To the reader: each result here is what a machine-learned model estimates the named functional would give, not a calculation or measurement. Some random noise has been added.

For the Rh(001)/A-type sesquioxide-type La2O3(0001) interface with an amount of C equivalent to 0.60 ML (remark: this method failed a lab check: a work of adhesion's change between two substrates), ML-estimated r2SCAN+rVV10 gives the relaxed interfacial work of separation as 1.67 J/m2.
At the ML-estimated HSE06 level, the defect-pair binding energy (all species neutral, positive for attraction) for the Zr-on-Sc substitution adjacent to a single Au interstitial in bixbyite Sc2O3 is 2.87 eV.
The best-site segregation energy (interface minus semiconductor interior) for one vanadium atom in an interstitial position located at the Ge(001)/V3Si (A15) boundary (remark: an idealized interface), according to ML-estimated r2SCAN, is -2.77 eV.
The interfacial work of separation obtained with ML-estimated r2SCAN for Bi(0001) on In2O3(110) (bixbyite structure) with Si impurities at 1.2e15 cm⁻² where the two meet (remark: not checked against measurements) is about 0.5 J/m2.
When substitutional Te at an interface site in the TaRh3/Si(110) stack (remark: an idealized interface) is treated with ML-estimated r2SCAN, the bulk-to-interface segregation energy is -2.1 eV.
Next is the P_Si substitutional defect and substitutional Ag on the Ge site side by side in SiGe, ordered as zinc blende (the real alloy is random) (remark: all defects neutral), where ML-estimated HSE06 puts the pair binding energy at about 1.20 eV.
